Estimates, from a fitted model

# ML-estimated smallest direct gap [eV]; ML-estimated bandgap [electronvolts]
Ni2Ga2O5 = 3.9 3.61
Sm10O19 = 5.3 4.64
KRb3Sb6TeSe10 = 1.5 1.31
Cs2AgBiBr4.67I1.33 = 2.4 2.18
Cs2AgBiI3Br3 = 2.2 2.05
AgIn0.9Sn0.1O2 [R-3m, no. 166] = 2.9 2.99
Sr2PrVO6 = 4.0 2.91
SrLi9Zn2As3P2 = 1.9 1.73
B3TlSH2 = 3.2 2.98
Rb2HoZn8As6P = 1.0 0.84
Ta0.5Hf0.5N0.6O1.4 = 2.9 2.40
CuTiO2 = 2.0 1.80
NbK3Se4 [P-43m, no. 215] = 2.6 2.52
AsCl5 = 3.2 3.05
SF12O4Se2Br4 = 3.8 3.14
Cs2PtF4 = 4.1 3.00